- amorphous Si<sub>0.44</sub>Y<sub>0.35</sub>Al<sub>0.16</sub>Ti<sub>0.05</sub>O<sub>1.357</sub>N<sub>0.259</sub>: an ML model of a learned potential ρ<sub>mass</sub> 3.7 g/cm^3
- RbHf<sub>2</sub>InAu<sub>2</sub>F<sub>12</sub> (space group No. 12): ML-HSE06 estimated E<sub>gap</sub> 2.9 eV
- LaAlO<sub>3</sub> (space group No. 167), oxygen-site fluorine: an ML model of the study of a defect (r2SCAN, against HSE06's band edges) (remark: further charges may be stable) ΔH<sub>f</sub> of the defect at E<sub>F</sub> = E<sub>VBM</sub> + E<sub>g</sub>/2 in its most favorable growth limit -1.0 eV
- C<sub>19</sub>H<sub>15</sub>NO<sub>2</sub> (space group No. 2): ML-r2SCAN+rVV10 (remark: without LO-TO splitting) maximum zone-center phonon frequency (no LO-TO splitting) 3178 1/cm